Estimates, from a fitted model

For each compound: ML-estimated out-of-plane lattice constant [nm]; ML-estimated formation enthalpy [eV/atom]; ML-estimated Young's modulus [GPa]; ML-estimated bulk modulus [GPa]
Li0.25Na0.75ZnNbF6 (P42/mnm) = 0.944 -2.94 47.2 43.7
SiPbF6 (R-3m) = 0.915 -3.05 66 57
SiAsS (P4/nmm) = 0.863 -0.47 38.0 21.7
LaO2C2 (P4/mbm) = 0.797 -1.93 86 83
Lu10Ni2.58Al1.42 (P63/mmc) = 0.731 -0.35 81 62
Cs3Sb1.87Bi0.13Br9 (P-3m1) = 0.967 -1.31 18.2 12.9
Ge1.5582Si0.0318Bi1.94Te5 (P-3m1) = 2.157 -0.21 46.4 36.6
LaCdBi2 (I4/mmm) = 1.148 -0.67 58 52